Estimates for ideal, clean interfaces

| Formula | Functional | Remark | Result |
|---|---|---|---|
| W(110) [Im3̄m] deposited on GdTaO₄(010) [P2/c] | estimated r2SCAN+rVV10 | this method failed a lab check: work of separation | interface separation energy 1.8 J m-2 |
| P-3m1 MgAl2C2(0001) on P-3m1 MgBe2N2(0001) | estimated r2SCAN+rVV10 | - | interface separation energy 0.5 J m-2 |
| TmMg(100) [Pm3̄m] deposited on Bi₂Te₂S(0001) [R3̄m] | estimated r2SCAN+rVV10 | this method failed a lab check: work of separation | interface separation energy 2.3 J m-2 |
| Ag(111)/ScB₂(101̄1) (aluminium diboride type) stack | estimated r2SCAN+rVV10 | this method has passed no lab check, and failed one on pairs that react | work of interfacial separation per unit area 2 J m-2 |
| P63/mmc Ti(10-10) on P213 RhSi(100) | estimated r2SCAN+rVV10 | - | interface separation energy 4 J m-2 |
| TaS₂(0001) [P6₃/mmc] deposited on Pt₃Ge(101) [I4/mcm] | estimated r2SCAN+rVV10 | - | interface separation energy 1.7 J m-2 |
| TiIr₃(110) [Pm3̄m] deposited on ScPdSb(100) [F4̄3m] | estimated r2SCAN+rVV10 | this method failed a lab check: work of separation | interface separation energy 3.3 J m-2 |
| Na(110)/Ni₂Si(210) (Co2Si type) stack | estimated r2SCAN+rVV10 | this method has passed no lab check, and failed one on pairs that react | work of interfacial separation per unit area 1.5 J m-2 |
| PbCl₂(001) [Pnma] deposited on MgF₂(100) [P4₂/mnm] | estimated r2SCAN+rVV10 | - | interface separation energy 0.3 J m-2 |
| Ga(010)/RhSi(001) (FeSi type) stack | estimated r2SCAN+rVV10 | this method has passed no lab check, and failed one on pairs that react | work of interfacial separation per unit area 2.2 J m-2 |
| Rh₂P(110) [Fm3̄m] deposited on Bi₂MgO₆(110) [P4₂/mnm] | estimated r2SCAN+rVV10 | this method failed a lab check: work of separation | interface separation energy 2.9 J m-2 |
| W₅Si₃(100) [I4/mcm] deposited on RuSi(100) [P2₁3] | estimated r2SCAN+rVV10 | this method failed a lab check: work of separation | interface separation energy 3.7 J m-2 |
| Bi₂TeO₅(100) [Aem2] deposited on Si₃Ge(110) [P4̄m2] [diamond structure (100)] | estimated r2SCAN+rVV10 | - | interface separation energy 1.2 J m-2 |
| Pd(110) [Fm3̄m] deposited on Cu₂HgGeS₄(103) [I4̄2m] | estimated r2SCAN+rVV10 | this method failed a lab check: work of separation | interface separation energy 2.3 J m-2 |
| LaBi(100) [Fm3̄m] deposited on Li(110) [Im3̄m] | estimated r2SCAN+rVV10 | - | interface separation energy 1 J m-2 |
| HoAs(100) [Fm3̄m] deposited on TiN(100) [Fm3̄m] | estimated r2SCAN+rVV10 | - | interface separation energy 1.3 J m-2 |
| V₃B₂(110) [P4/mbm] deposited on Co(100) [Fm3̄m] | estimated r2SCAN+rVV10 | - | interface separation energy 5.8 J m-2 |
| SiSe₂(010) [Ibam] deposited on SrZrO₃(010) [Pnma] | estimated r2SCAN+rVV10 | - | interface separation energy 0.4 J m-2 |
| LaRu₂(100) [Fd3̄m] deposited on SiS₂(110) [Ibam] | estimated r2SCAN+rVV10 | this method failed a lab check: work of separation | interface separation energy 1.6 J m-2 |
| MnTiO₃(0001) [R3̄] deposited on CuPN₂(100) [I4̄2d] | estimated r2SCAN+rVV10 | - | interface separation energy 1.8 J m-2 |
| Ag(001)/VC(110) (rock salt type) stack | estimated r2SCAN+rVV10 | this method has passed no lab check, and failed one on pairs that react | work of interfacial separation per unit area 2.5 J m-2 |
| HfS₂(0001) [P3̄m1] deposited on WS₂(0001) [P6₃/mmc] | estimated r2SCAN+rVV10 | - | interface separation energy 0.3 J m-2 |
| LaS(100) [Fm3̄m] deposited on FePt(001) [P4/mmm] | estimated r2SCAN+rVV10 | - | interface separation energy 1.8 J m-2 |
| AuZn(110) [Pm3̄m] deposited on Cs(110) [Im3̄m] | estimated r2SCAN+rVV10 | - | interface separation energy 1 J m-2 |
| Pnma ScAlO3(001) on Pnnm RuP2(010) | estimated r2SCAN+rVV10 | - | interface separation energy 1.5 J m-2 |
| ScGe(001) [Cmcm] deposited on Mo(110) [Im3̄m] | estimated r2SCAN+rVV10 | - | interface separation energy 3.4 J m-2 |
| K(110) on HfSiO4(100) (zircon structure) | estimated r2SCAN+rVV10 | this method failed a lab check: a work of adhesion's change between two substrates | work of interfacial separation per unit area 0.7 J m-2 |
| Ta₂Se(001) [P4/nmm] deposited on Rb₂PtCl₆(100) [Fm3̄m] | estimated r2SCAN+rVV10 | this method failed a lab check: work of separation | interface separation energy 0.2 J m-2 |
| Pt(111)/Si₂N₂O(110) (sinoite type) stack | estimated r2SCAN+rVV10 | this method failed its lab check | work of interfacial separation per unit area 1.9 J m-2 |
| Immm V3B4(001) on F-43m BeS(100) | estimated r2SCAN+rVV10 | this method failed a lab check: work of separation | interface separation energy 2.4 J m-2 |
| NbAu₂(112̄0) [P6/mmm] deposited on AuZn(111) [Pm3̄m] | estimated r2SCAN+rVV10 | - | interface separation energy 2.7 J m-2 |
| InAs(100) [F4̄3m] deposited on MgSe(100) [Fm3̄m] | estimated r2SCAN+rVV10 | - | interface separation energy 0.4 J m-2 |